Estimates for ideal, clean interfaces

{"compound": "cubic HfPdSn(110) covered by cubic silver bromide (110)", "method": "surrogate r2SCAN+rVV10", "interface separation energy [J m⁻²]": 1.57}